Estimated by a model fitted to DFT

crystal  functional  remark  result
C40-type tantalum disilicide (101̄1) with a zinc (0001) overlayer  surrogate r²SCAN+rVV10  this method has passed no lab check, and failed one on pairs that react  interface separation energy 2.13 J/m^2
yttrium antimonide (100)/Co₂MnSn (110) interface  surrogate r²SCAN+rVV10  -  work of separation per unit area 1.79 J/m^2
palladium monotelluride (101̄0)/zirconium digermanide (021) interface  surrogate r²SCAN+rVV10  -  work of separation per unit area 1.2 J/m^2
YPd₃ (110)/cesium tellurium chloride (110) interface  surrogate r²SCAN+rVV10  this method failed a lab check: work of separation  work of separation per unit area 2.14 J/m^2
P42/mnm TaO2(101) on P-6m2 WC(11-20)  surrogate r²SCAN+rVV10  -  work of separation per unit area 4.02 J/m^2
Ag₃Sn (100)/zinc selenide (110) interface  surrogate r²SCAN+rVV10  this method failed a lab check: work of separation  work of separation per unit area 0.58 J/m^2
Im-3m Cr(111) on Fm-3m NaBr(110)  surrogate r²SCAN+rVV10  this method failed a lab check: work of separation  work of separation per unit area 0.79 J/m^2
fcc cobalt (100)/yttrium antimonide (100) interface  surrogate r²SCAN+rVV10  -  work of separation per unit area 2.2 J/m^2
AgMg(110) on Ti-ended Ti2SC(0001) (211 MAX structure)  surrogate r²SCAN+rVV10  this method has passed no lab check, and failed one on pairs that react  interface separation energy 2.85 J/m^2
I4/m Ti5Se4(100) on Fm-3m Au(100)  surrogate r²SCAN+rVV10  -  work of separation per unit area 1.29 J/m^2
ditantalum silicide (112)/copper dialuminide (110) interface  surrogate r²SCAN+rVV10  -  work of separation per unit area 4.27 J/m^2
scandium monosilicide (010)/copper niobium selenide (110) interface  surrogate r²SCAN+rVV10  this method failed a lab check: work of separation  work of separation per unit area 1.26 J/m^2
neodymium aluminate (112̄0)/silicon (110) interface  surrogate r²SCAN+rVV10  -  work of separation per unit area 1.82 J/m^2
Fm-3m GdSb(100) on Pnma Ca2Sn(100)  surrogate r²SCAN+rVV10  this method failed a lab check: work of separation  work of separation per unit area 1.16 J/m^2
R-3m Pt2Te3(0001) on R-3m Th3N4(01-15)  surrogate r²SCAN+rVV10  this method failed a lab check: work of separation  work of separation per unit area 0.73 J/m^2
yttrium hexaboride (111)/iron diphosphide (001) interface  surrogate r²SCAN+rVV10  this method failed a lab check: work of separation  work of separation per unit area 2.45 J/m^2
palladium (111)/rubidium chloride (110) interface  surrogate r²SCAN+rVV10  this method failed a lab check: work of separation  work of separation per unit area 0.52 J/m^2
I-42d ZnSnP2(100) on P4/nmm Ba2OTe(001)  surrogate r²SCAN+rVV10  -  work of separation per unit area 0.31 J/m^2
PtCoO₂ (0001)/monoclinic gallium oxide (100) interface  surrogate r²SCAN+rVV10  this method failed a lab check: work of separation  work of separation per unit area 2.61 J/m^2
lutetium (101̄0)/magnesium titanate (011̄2) interface  surrogate r²SCAN+rVV10  this method failed a lab check: work of separation  work of separation per unit area 2.3 J/m^2
fcc cobalt (110)/LuIr₂ (110) interface  surrogate r²SCAN+rVV10  -  work of separation per unit area 3.96 J/m^2
copper dialuminide (211)/tetragonal yttrium disilicide (103) interface  surrogate r²SCAN+rVV10  -  work of separation per unit area 1.89 J/m^2
Fm-3m Yb(100) on Pmmn Cu3Al(001)  surrogate r²SCAN+rVV10  -  work of separation per unit area 2.38 J/m^2
TaIr₃ (100)/lead selenide (100) interface  surrogate r²SCAN+rVV10  this method failed a lab check: work of separation  work of separation per unit area 2.41 J/m^2
palladium (110)/titanium hydride (101) interface  surrogate r²SCAN+rVV10  -  work of separation per unit area 3.49 J/m^2
Pnma NiSi(001) on R-3m RbHoO2(10-14)  surrogate r²SCAN+rVV10  this method failed a lab check: work of separation  work of separation per unit area 1.4 J/m^2
thallium (0001)/iridium oxide (110) interface  surrogate r²SCAN+rVV10  -  work of separation per unit area 1.76 J/m^2
lutetium monosulfide (100)/copper tantalum sulfide (100) interface  surrogate r²SCAN+rVV10  this method failed a lab check: work of separation  work of separation per unit area 1.48 J/m^2
Pnma TiB(001) on Pm-3n V3Si(110)  surrogate r²SCAN+rVV10  -  work of separation per unit area 5.73 J/m^2
rhodium (111)/strontium tungstate (001) interface  surrogate r²SCAN+rVV10  this method failed a lab check: work of separation  work of separation per unit area 0.87 J/m^2
Ti-terminated 312 MAX-type titanium aluminum carbide 312 (0001) with a tin (100) overlayer  surrogate r²SCAN+rVV10  this method has passed no lab check, and failed one on pairs that react  interface separation energy 3.28 J/m^2
carbon (0001) (graphite type) with a strontium (001) overlayer  surrogate r²SCAN+rVV10  this method failed its lab check  interface separation energy 0.68 J/m^2